amorphous Al2O3 with a crystalline Ta3NbN4 metal gate, interfacial oxygen 2 nm⁻² by ML-r2SCAN (remark: a learned potential made the glass; this method failed a lab check) => metal gate effective work function 4.4 eV
PdTl2 (#225) by ML-r2SCAN, from the Fermi surface => average Drude plasma frequency 7.1 eV
Nd2Pd2O7 (#227) by ML-PBE0 (remark: without LO-TO splitting) => ω_max(Γ) 636 cm-1
Ba2RuIr (Fm-3m) by ML-r2SCAN => resistivity ρ at 300 K 36 μΩ·cm
Ac2CrO5 (Pnma) by ML-r2SCAN => predicted VBM–CBM gap 1.2 eV
Cu8Al2O5(PO4)4 (C2) by ML-r2SCAN+U and HSE06 => static relative permittivity 9
amorphous Al0.7Ho0.3O1.5/InGaP2 stack by ML-r2SCAN with hybrid band edges (remark: a learned potential made the glass; this method failed a lab check; 4f levels left out) => electron injection barrier 2.1 eV
Cr7OsN16 (Pm) by ML-r2SCAN => predicted VBM–CBM gap 0.0 eV
RuSb/Ga2AsP(001) stack by ML-r2SCAN => interface energy per unit area 0.8 J/m2
UTiZnGe (#160) by ML-r2SCAN => modulus of rigidity (G) 49 GPa
WO(SeO4) (C2/c), (110) surface by ML-r2SCAN => ionization potential 8.3 eV
(103) ThHf2O6 surface (#139) by ML-r2SCAN+U => ionization potential 6.7 eV
a-GeTeSe (atomic ratio Ge:Te:Se = 6:33:61) by ML-r2SCAN (remark: a learned potential made the glass) => static dielectric constant ε_0 18
Mn3Cu3Ag6As8Ru6Se16 (#5) by ML-r2SCAN => predicted VBM–CBM gap 0.0 eV
(110) gallium(III) nitride surface (#225) by ML-r2SCAN => ionization potential 5.2 eV
fcc germanium, dilute As impurity by ML-r2SCAN => impurity solution energy relative to its pure element 0.2 eV
AgScS2 (#166) by ML-r2SCAN+rVV10 => predicted VBM–CBM gap 1.6 eV
K(110) on LaB6(111) by ML-r2SCAN+rVV10 (remark: this method failed a lab check) => interfacial work of separation 0.7 J/m2
Cr2Ba3N6 (I4/mmm), (103) surface by ML-r2SCAN => surface formation energy 0.6 J/m2
a-Ca–La–Mg–O (33.8 at.% Ca, 9.5 at.% La, 4.3 at.% Mg and 52.4 at.% O) by ML-r2SCAN with HSE06's shift (remark: a learned potential made the glass; this method failed a lab check) => predicted optical band gap E_g from the Tauc plot 4.5 eV
Mg5Tl3 (#193) by ML-r2SCAN => intraband plasma frequency 4.7 eV
Tl4AlF7 (C2/m) by ML-r2SCAN+rVV10 => predicted VBM–CBM gap 3.5 eV
Cr13Se2 (P-1), (001) surface by ML-RPBE => hydrogen adsorption energy calculated with the RPBE functional -0.4 eV
CoFeTi metallic glass (atomic ratio Co:Fe:Ti = 39:37:24) by ML-r2SCAN (remark: a learned potential made the glass; the modulus is about 15% above a fully relaxed glass's) => Young's modulus of elasticity 143 GPa